glassy Si<sub>0.69</sub>Ta<sub>0.31</sub>O<sub>1.19</sub>N<sub>0.64</sub>
functional: ML-r2SCAN with HSE06's shift
remark: a learned potential made the glass; this method failed a lab check
estimated Tauc-plot optical bandgap: 3.75 eV

glassy Si<sub>67</sub>Se<sub>33</sub>
functional: ML-r2SCAN with HSE06's shift
remark: a learned potential made the glass; this method failed a lab check
estimated Tauc-plot optical bandgap: 1.59 eV

glassy Si<sub>61</sub>Se<sub>39</sub>
functional: ML-r2SCAN with HSE06's shift
remark: a learned potential made the glass; this method failed a lab check
estimated Tauc-plot optical bandgap: 1.71 eV

glassy HfO<sub>2</sub>-Al<sub>2</sub>O<sub>3</sub>-Sc<sub>2</sub>O<sub>3</sub> (molar ratio 62.1:21.4:16.6)
functional: ML-r2SCAN with HSE06's shift
remark: a learned potential made the glass; this method failed a lab check
estimated Tauc-plot optical bandgap: 5.62 eV

glassy Se<sub>72</sub>Sb<sub>23</sub>Ag<sub>5</sub>
functional: ML-r2SCAN with HSE06's shift
remark: a learned potential made the glass; this method failed a lab check
estimated Tauc-plot optical bandgap: 1.08 eV

amorphous Ti47Nb42Si11 oxide
functional: ML-r2SCAN with HSE06's shift
remark: a learned potential made the glass; this method failed a lab check
estimated Tauc-plot optical bandgap: 4.14 eV

glassy ZrO<sub>2</sub>-HfO<sub>2</sub>-Al<sub>2</sub>O<sub>3</sub> (molar ratio 50.3:45:4.7)
functional: ML-r2SCAN with HSE06's shift
remark: a learned potential made the glass; this method failed a lab check
estimated Tauc-plot optical bandgap: 5.23 eV

glassy S<sub>65</sub>Ge<sub>23</sub>Sb<sub>12</sub>
functional: ML-r2SCAN with HSE06's shift
remark: a learned potential made the glass; this method failed a lab check
estimated Tauc-plot optical bandgap: 2.33 eV

glassy Hf<sub>0.82</sub>Y<sub>0.1</sub>La<sub>0.08</sub>O<sub>0.94</sub>N<sub>0.65</sub>
functional: ML-r2SCAN with HSE06's shift
remark: a learned potential made the glass; this method failed a lab check
estimated Tauc-plot optical bandgap: 3.39 eV

glassy Ge<sub>37</sub>S<sub>35</sub>Si<sub>14</sub>Te<sub>14</sub>
functional: ML-r2SCAN with HSE06's shift
remark: a learned potential made the glass; this method failed a lab check
estimated Tauc-plot optical bandgap: 0.84 eV

glassy Si<sub>0.71</sub>B<sub>0.29</sub>O<sub>1.19</sub>N<sub>0.44</sub>
functional: ML-r2SCAN with HSE06's shift
remark: a learned potential made the glass; this method failed a lab check
estimated Tauc-plot optical bandgap: 5.57 eV

amorphous Ge26Ag26Te48
functional: ML-r2SCAN with HSE06's shift
remark: a learned potential made the glass; this method failed a lab check
estimated Tauc-plot optical bandgap: 0.39 eV